Surrogate-model predictions

[ML-predicted r2SCAN+rVV10] Pm-3m MgPd(110) on P63/mmc PdTe(10-11): work of separation per unit area = 1.69 J/m²
[ML-predicted r2SCAN+rVV10] Cmcm ZrGe2(010) on Fm-3m Rb2O(100) (remark: this method failed a lab check: work of separation): work of separation per unit area = 0.63 J/m²
[ML-predicted r2SCAN+rVV10] Cu3Ge(001) (Pmmn) on TmMg(100) (Pm-3m): work of separation per unit area = 2.88 J/m²
[ML-predicted r2SCAN+rVV10] TaN(11-20) (P-62m) on Ca(100) (Fm-3m): work of separation per unit area = 2.65 J/m²